Wherever a method is named below, the value is a machine-learned estimate of what it would give, not a calculation or measurement. Some random noise has been added.

In this work, the relaxed adhesion energy (work per area to split the interface, minimized over which surface keeps the impurity) for the Pd(111)/tungsten carbide-type MoC(10-10) boundary decorated with 7.3e14 S atoms per square centimetre (remark: not checked against measurements) at the surrogate r2SCAN level is about 1.0 J/m².
The predicted interface segregation energy (lowest-energy interface site minus semiconductor bulk site) for TiNi2Ga on Si(001) with an extra Zr atom between lattice sites at the interface (remark: an idealized interface), using surrogate r2SCAN, is about -1.86 eV.
When Ta at an interstitial site at the interface of Ge(111) with an overlayer of Ir2Si (remark: an idealized interface) is treated with surrogate r2SCAN, the dopant segregation energy (positive if the dopant prefers the semiconductor interior to every interface site) is -3.68 eV.
Using surrogate r2SCAN+rVV10, we find that the relaxed separation work for the Ag(111)/Si-ended A15-type V3Si(111) stack with O at an areal density of 1.8 nm^-2 between the layers (remark: this method has passed no lab check, and failed one on pairs that react) is 1.82 J/m2.
In this work, the interface segregation energy (referenced to the dopant inside the semiconductor, negative if the best interface site attracts it) for Al occupying one Si site at the interface of amorphous In0.8Nb0.2O1.7 on Si(001) (remark: an idealized interface; a learned potential made the glass) at the surrogate r2SCAN level is -0.96 eV.
Surrogate HSE06 predicts the vacancy-dopant cluster binding energy (amount by which the neutral cluster lies below all its isolated neutral parts) for a vacancy whose nearest neighbours include two Sn and two Si in Ge to be 1.2 eV.
Within surrogate HSE06, the binding energy (energy released when two neutral defects form a neutral pair) for the Ti interstitial directly beside Au at a site normally held by Si in Si (Fd-3m) comes to 1.9 eV.
Property: work of adhesion (energy per area to part the interface into relaxed surfaces, leaving the impurity where the energy is lower); system: Zr-ended 211 MAX-type Zr2SnC(0001) coated with Pb(111), with Zr at a coverage of 0.57 ML at the boundary (remark: not checked against measurements); surrogate r2SCAN value: 2.0 J/m².
Evaluating the neutral binding energy (referenced to the two isolated neutral defects, positive if pairing is favoured) for ZnS containing one Ag atom in an interstitial position and F substituting for S as nearest neighbours with surrogate HSE06 gives about 1.36 eV.
System: an interface holding H at 2.9 atoms per nm² between Fe(110) and O-ended delafossite-type PdCoO2(0001) (remark: not checked against measurements); functional: surrogate r2SCAN; relaxed adhesion energy (work per area to split the interface, minimized over which surface keeps the impurity): 3.0 J/m².
What does surrogate HSE06 give for the pair binding energy of an extra B atom between lattice sites and the Ge_Mg substitutional defect side by side in rock-salt MgO (remark: all defects neutral)? about 2.4 eV.
As for one S atom in place of a host Si atom at the boundary between Si(111) and a film of ScPd3 (remark: an idealized interface), the segregation energy (minimum dopant energy over interface sites minus its energy within the semiconductor) with surrogate r2SCAN comes out at -2.3 eV.
Surrogate r2SCAN | substitutional Sb on the Si site at the buried interface of amorphous Sc0.8Y0.2O1.5-covered Si(001) (remark: an idealized interface; a learned potential made the glass) | segregation energy per dopant atom | -0.36 eV
We consider an interstitial Al atom where Re meets Si(111) (remark: an idealized interface), for which the surrogate r2SCAN interface segregation energy is about -1.0 eV.
The entry for the first-neighbour pair formed by a single C interstitial and substitutional Ge on the Zn site in zinc-blende ZnS records the surrogate HSE06 pair dissociation energy (energy needed to split the neutral pair into isolated neutral defects) as 2.9 eV.
Evaluating the bulk-to-interface segregation energy for Al at an interstitial site at the interface between amorphous In0.8Nb0.2O1.7 and Si(001) (remark: an idealized interface; a learned potential made the glass) with surrogate r2SCAN gives -3.90 eV.
